Surrogate-model predictions

MoO2(100)–Y(0001) interface
functional: ML-r²SCAN+rVV10
remark: this method has passed no lab check, and failed one on pairs that react
reversible work per unit area to separate the interface into two free surfaces: 3.3 J m⁻²

Fddd TiGe2(111) on I4/mmm SrGa4(101)
functional: ML-r²SCAN+rVV10
work per unit area to separate the interface into two free surfaces: 1.6 J m⁻²